ML estimates for known or invented materials (not simulated directly):

At the ML-r²SCAN level, Sc2Ge (P42/mmc) shows a sunlight absorbed by an opaque piece of 51.4 %.

According to ML-r²SCAN, Mg3AuPd2Zn3 (P-62m) has a sunlight absorbed by an opaque piece of 22.9 %.

According to ML-r²SCAN, CaSrGe3 (I4mm) has a sunlight absorbed by an opaque piece of 49.1 %.

At the ML-r²SCAN level, V3TlC (Pm-3m) shows a sunlight absorbed by an opaque piece of 47.2 %.